Learned estimates of DFT results

PdAs₂/SiGe(100) contact by ML-DFT-r2SCAN => interfacial energy 0.8 J/m²
Hf₃Si₂/InAlAs₂(110) contact by ML-DFT-r2SCAN => interfacial energy 0.8 J/m²
ScZn₁₂/Si(100) contact by ML-DFT-r2SCAN => interfacial energy 0.9 J/m²
TaAl₃/GaP(110) contact by ML-DFT-r2SCAN => interfacial energy 1.2 J/m²
Nb₃Ga/InGaAs₂(001) contact by ML-DFT-r2SCAN => interfacial energy 0.3 J/m²
La₅Si₃/InGaAs₂(110) contact by ML-DFT-r2SCAN => interfacial energy -1.5 J/m²
Ta₂Co/CdTe(001) contact by ML-DFT-r2SCAN => interfacial energy 1.0 J/m²
Hf₂Pd/CdTe(001) contact by ML-DFT-r2SCAN => interfacial energy 0.4 J/m²
PtAl₂/Si(111) contact, with La segregation by ML-DFT-r2SCAN => interfacial energy 0.4 J/m²
Ni₃Sn₄/H-terminated diamond(111) contact by ML-DFT-r2SCAN => interfacial energy -0.2 J/m²
K/AlGaSb₂(110) contact by ML-DFT-r2SCAN => interfacial energy -0.6 J/m²
LaRh3 on GaN(10-10) by ML-DFT-r2SCAN => interfacial energy 0.9 J/m²
Pd2B on GaSb(110) by ML-DFT-r2SCAN => interfacial energy 0.1 J/m²
Sc₅Si₃/InP(110) contact by ML-DFT-r2SCAN => interfacial energy -0.8 J/m²
ScCu₂Ga/H-terminated diamond(111) contact by ML-DFT-r2SCAN => interfacial energy 0.1 J/m²
Y₃Ge₅/ZnS(110) contact by ML-DFT-r2SCAN => interfacial energy -0.7 J/m²
SrGe on InP(001) by ML-DFT-r2SCAN => interfacial energy -0.4 J/m²
Rh₃Te₂/CdZnTe₂(001) contact by ML-DFT-r2SCAN => interfacial energy 0.6 J/m²
YC2 on AlAs(110) by ML-DFT-r2SCAN => interfacial energy 0.0 J/m²
NbGa₃/Si(110) contact by ML-DFT-r2SCAN => interfacial energy 1.0 J/m²
Pd5B2 on Si(001), with segregated Sb by ML-DFT-r2SCAN => interfacial energy 0.3 J/m²
Ni on InP(110) by ML-DFT-r2SCAN => interfacial energy 0.1 J/m²
ZrW₂/GaN(0001̄) contact by ML-DFT-r2SCAN => interfacial energy -0.8 J/m²
ScP/GaN(0001) contact by ML-DFT-r2SCAN => interfacial energy 0.8 J/m²
TiIr₃/3C-SiC(100) contact by ML-DFT-r2SCAN => interfacial energy 1.7 J/m²
Ta₃B₄/AlN(0001̄) contact by ML-DFT-r2SCAN => interfacial energy 2.7 J/m²
WIr on Ge(110) by ML-DFT-r2SCAN => interfacial energy 1.0 J/m²
MgRh/InGaP₂(110) contact by ML-DFT-r2SCAN => interfacial energy -0.2 J/m²
HfSi/InP(100) contact by ML-DFT-r2SCAN => interfacial energy 0.6 J/m²
Yb₃Ge₅/ZnTe(001) contact by ML-DFT-r2SCAN => interfacial energy 0.0 J/m²
VCoSi/β-Ga₂O₃(100) contact by ML-DFT-r2SCAN => interfacial energy 1.4 J/m²
Ru₂B₃/AlGaN₂(0001̄) contact by ML-DFT-r2SCAN => interfacial energy 1.5 J/m²